Output of a DFT surrogate for materials that may not exist (not simulated directly)

| Formula | Symmetry | Functional | Result |
|---|---|---|---|
| SrMgO2 | Pnma, no. 62 | ML-r2SCAN+U and HSE06 | ε_ionic 8 |
| La8NiAg2 | C2/m | ML-r2SCAN | spin polarisation of the current 5 % |
| NaRu(VN4)2 | C2/m, no. 12 | ML-r2SCAN | bulk resistivity × electron mean free path 67 ×10⁻¹⁶ Ω m² |
| Sr12B14O33 | I-4, no. 82 | ML-HSE06 | refr. index 1.63 |